Surrogate-model predictions

Formula; Space group; Case; Theory; Result
c-Si; -; Cl_{i}–Na_{i}; ML-estimated HSE; pairing energy (positive = bound) for Cl_{i}^• + Na_{i}^• → (Cl_{i}–Na_{i})^•• -0.06 eV
monoclinic Ga2O3; -; Al_{Ga}–W_{Ga}; ML-HSE; pairing energy (positive = bound) for neutral defects -0.04 eV
monoclinic HfO2; P21/c; As on Hf's site next to Ca on Hf's site; ML-predicted HSE; pairing energy (positive = bound) for n-type limit, E_F = E_c -0.94 eV